* Sr₂Ni₄P₃ (I4̄m2): ML-r²SCAN DOS at EF 0.569 per eV per atom
* Fr₂Mn₃Fe₂F₁₆ (C2/m): ML-r2SCAN+U predicted hydrostatic deformation potential of the gap (dE_g/dlnV) 1.45 eV
* NaPdRu₂Cl₉F₁₀ (P4₂/mcm): ML-r2SCAN+rVV10 calculated density 3.16 g cm⁻³
* MnV₅N₃ (Cm): ML-r²SCAN optical absorption per unit volume of a small spherical particle in water between 700 and 1350 nm 4.24 μm²/μm³
* HfAl₁₂Cu₃Ag₅ (Cm): ML-OFR2 magnetic moment 0.000 μB/atom
* LaNbSe₄ (C2/m): ML-r2SCAN+rVV10 L* (CIELAB colour) 65.9
* Co₂ScCrS₆ (P2₁/c): ML-r²SCAN K 94 GPa
* Rb₆I₅Br (C2/m): ML-r2SCAN+rVV10 shifted to the HSE06 gap ideal solar cell efficiency for a 0.5 μm thick absorber with direct absorption only 0.1 %
* KCuSrBr₄ (Imma): ML-r2SCAN+rVV10 shifted to the HSE06 gap absorption threshold for vertical transitions at α = 1 μm⁻¹ 4.13 eV
* Pt₂ZrMo (Pnma): ML-r²SCAN resistivity × MFP along the best axis 14.1 ×10⁻¹⁶ Ω m²
* Sc2TiMn (Fm-3m): ML-r²SCAN reflectance at a wavelength of 650 nm 45.7 %
* Rb₂Li₄Pb₃Cl₁₈ (P3̄m1): ML-r2SCAN+U and HSE06 IR intensity summed over all modes 4524 km/mol
* Cu2Rh5Pt5 (C2/m): ML-r²SCAN Fermi-level density of states g(EF) in the presence of SOC 1.15 per eV per atom
* Ba8Sr6Ca13La3Hg6 (P-1): ML-r²SCAN visible light transmittance of a 10 nm film 49.9 %
* BaTh3RuS3 (P63/m): ML-r2SCAN+rVV10 ρλ figure of merit along the worst transport axis 59 ×10⁻¹⁶ Ω m²
* SeMoGe (P4/nmm): ML-r²SCAN visible light transmittance of a 10 nm film 24.3 %